These calculated values have been blurred a little, so none is exact.

The valence band offset (In0.5Al0.5As less In0.5Ga0.5As) for the In0.5Al0.5As-on-In0.5Ga0.5As(001) heterointerface, according to approximate r²SCAN, is about -0.34 eV.
The entry for the interface of Si on Si0.75Ge0.25(001) (remark: the alloy is an ordered stand-in) records the approximate HSE06 valence band offset (Si less Si0.75Ge0.25) as about -0.11 eV.
Using approximate r²SCAN, we find that the valence band offset (Si0.5Ge0.5 less Si) for the Si0.5Ge0.5-on-Si(111) heterojunction (remark: the alloy is an ordered stand-in) is 0.33 eV.
For the Si0.5Ge0.5-on-Si(001) heterojunction (remark: the alloy is an ordered stand-in), we find the approximate HSE06 valence band offset (Si0.5Ge0.5 less Si) to be about 0.35 eV.
Here the valence band offset (Si0.5Ge0.5 less Si) for the Si0.5Ge0.5-on-Si(111) heterojunction (remark: the alloy is an ordered stand-in) is given by approximate HSE06 as 0.43 eV.
For a system consisting of the AlN-on-GaN(0001) heterointerface, the approximate r²SCAN valence band offset (AlN less GaN) is about -0.39 eV.
The table lists the approximate r²SCAN valence band offset (Si0.5Ge0.5 less Si) for the Si0.5Ge0.5-on-Si(111) heterojunction (remark: the alloy is an ordered stand-in) as 0.41 eV.
Note that the approximate HSE06 valence band offset (Al0.5Ga0.5As less GaAs) for the Al0.5Ga0.5As-on-GaAs(001) heterointerface is about -0.29 eV.
When the GaAs-on-Ge(001) heterojunction is treated with approximate r²SCAN, the valence band offset (GaAs less Ge) is about -0.85 eV.
At the approximate HSE06 level, the valence band offset (In0.5Al0.5P less In0.5Ga0.5P) for the interface of In0.5Al0.5P on In0.5Ga0.5P(001) is -0.3 eV.
Question: For the Al0.5Ga0.5As-on-GaAs(001) heterointerface, what is the valence band offset (Al0.5Ga0.5As less GaAs) in approximate HSE06? Answer: -0.2 eV.
For the Al0.5Ga0.5As-on-GaAs(001) heterointerface, approximate r²SCAN gives the valence band offset (Al0.5Ga0.5As less GaAs) as -0.2 eV.
For the interface of InAs on GaSb(001), the valence band offset (InAs less GaSb) expected from approximate HSE06 is about -0.60 eV.
Approximate r²SCAN predicts the valence band offset (Ge less Si) for the junction formed by a layer of Ge on (001)-oriented Si to be about 0.78 eV.
